{"formula": "Cu2O", "sg": "Pn-3m", "case": "N on O's site, in the growth that favours it most", "xc": "ML-r2SCAN with HSE06 band edges", "remark": "further charges may be stable", "energy of formation for net charge +2 with the electron chemical potential at the VBM [eV]": 3.0}
{"formula": "strontium carbonate", "sg": "P1̄", "case": "carbon interstitial (Cᵢ), in the growth limit that most favours this defect", "xc": "ML-r2SCAN with HSE06 band edges", "remark": "further charges may be stable", "energy of formation for net charge +2 with the electron chemical potential at the VBM [eV]": -1.0}
{"formula": "magnesium fluoride", "sg": "P4₂/mnm", "case": "chlorine at the fluorine position (Cl(F)), in the growth limit that most favours this defect", "xc": "ML-r2SCAN with HSE06 band edges", "remark": "further charges may be stable", "energy of formation for net charge +2 with the electron chemical potential at the VBM [eV]": -0.8}
{"formula": "AlK₃Se₃", "sg": "P2₁/c", "case": "selenium interstitial (Seᵢ), in the growth limit that most favours this defect", "xc": "ML-r2SCAN+rVV10 with HSE06 band edges", "remark": "further charges may be stable", "energy of formation for net charge +2 with the electron chemical potential at the VBM [eV]": 0.1}
{"formula": "LiLaO2", "sg": "P21/c", "case": "O vacancy, in the growth that favours it most", "xc": "ML-r2SCAN with HSE06 band edges", "remark": "further charges may be stable", "energy of formation for net charge +2 with the electron chemical potential at the VBM [eV]": -6.0}
{"formula": "Tl₂SiTe₃", "sg": "P1̄", "case": "missing silicon atom (V(Si)), in the growth limit that most favours this defect", "xc": "ML-r2SCAN+rVV10 with HSE06 band edges", "remark": "further charges may be stable", "energy of formation for net charge +2 with the electron chemical potential at the VBM [eV]": 0.8}
{"formula": "La4N2Se3", "sg": "C2/c", "case": "Hf on La's site, in the growth that favours it most", "xc": "ML-r2SCAN+rVV10 with HSE06 band edges", "remark": "further charges may be stable", "energy of formation for net charge +2 with the electron chemical potential at the VBM [eV]": -0.8}
{"formula": "CaSiV₂O₈", "sg": "I4̄m2", "case": "manganese at the calcium position (Mn(Ca)), in the growth limit that most favours this defect", "xc": "ML-r2SCAN with HSE06 band edges", "remark": "further charges may be stable", "energy of formation for net charge +2 with the electron chemical potential at the VBM [eV]": -2.3}
{"formula": "Fe₂Cu₄O₅", "sg": "C2", "case": "missing iron atom (V(Fe)), in the growth limit that most favours this defect", "xc": "ML-r2SCAN with HSE06 band edges", "remark": "further charges may be stable", "energy of formation for net charge +2 with the electron chemical potential at the VBM [eV]": 1.7}
{"formula": "Bi2Se2S", "sg": "Pnma", "case": "Bi vacancy, in the growth that favours it most", "xc": "ML-r2SCAN+rVV10 with HSE06 band edges", "remark": "further charges may be stable", "energy of formation for net charge +2 with the electron chemical potential at the VBM [eV]": 0.3}
{"formula": "In₂BaGe₂O₈", "sg": "P2₁/c", "case": "oxygen interstitial (Oᵢ), in the growth limit that most favours this defect", "xc": "ML-r2SCAN with HSE06 band edges", "remark": "further charges may be stable", "energy of formation for net charge +2 with the electron chemical potential at the VBM [eV]": 1.0}
{"formula": "tungsten(VI) oxide", "sg": "Pbcn", "case": "copper at an interstitial site (Cuᵢ), in the growth limit that most favours this defect", "xc": "ML-r2SCAN with HSE06 band edges", "remark": "further charges may be stable", "energy of formation for net charge +2 with the electron chemical potential at the VBM [eV]": -4.0}
{"formula": "orthorhombic MnCu₂GeS₄", "case": "missing germanium atom (V(Ge)), in the growth limit that most favours this defect", "xc": "ML-r2SCAN with HSE06 band edges", "remark": "further charges may be stable", "energy of formation for net charge +2 with the electron chemical potential at the VBM [eV]": 2.7}
{"formula": "YTaO4", "sg": "C2/c", "case": "Y vacancy, in the growth that favours it most", "xc": "ML-r2SCAN with HSE06 band edges", "remark": "further charges may be stable", "energy of formation for net charge +2 with the electron chemical potential at the VBM [eV]": 3.9}
{"formula": "ZnDy₂S₄", "sg": "Pnma", "case": "cobalt at the zinc position (Co(Zn)), in the growth limit that most favours this defect", "xc": "ML-r2SCAN with HSE06 band edges", "remark": "further charges may be stable", "energy of formation for net charge +2 with the electron chemical potential at the VBM [eV]": -0.2}
{"formula": "Hf3MnO8", "sg": "P-1", "case": "interstitial O, in the growth that favours it most", "xc": "ML-r2SCAN with HSE06 band edges", "remark": "further charges may be stable", "energy of formation for net charge +2 with the electron chemical potential at the VBM [eV]": 1.4}